Ta3Pd2 in P4_132 by ML-r²SCAN => predicted bandgap energy 0.0 eV
Tl2Mo6PC3 in P4/mmm by ML-PBEsol => shear modulus G 62 GPa